Estimates, from a fitted model

Columns: ML-estimated longitudinal sound velocity [mm/μs]; ML-estimated hardness [GPa]; ML-estimated modulus of rigidity [gigapascals]; ML-estimated characteristic Debye temperature [K]
Al2SeO6 is 9, 13, 123, 770
LaIrB3 is 5.8, 16, 106, 420
AuV7 is 5.7, 6.5, 71, 380
Cr0.99Sc0.01AgSe2 is 3.7, 1.5, 22.2, 170
Pr3Si1.9Sn0.1 is 4.3, 4.1, 33.4, 250
Zn3TeSe2O11 is 4.5, 4.5, 29.7, 340
SnCeTe3 is 3.0, 1.6, 18.3, 170
GaHf3CN is 5.4, 6.5, 124, 410